Rough figures, taken from calculations and perturbed at random

Calculations on the Y-on-Hf substitution paired with Sn substituting for Hf at nearest-neighbour distance in m-HfO2 with approximate HSE06 yield a binding energy (Fermi level at the conduction band's bottom) of -0.6 eV.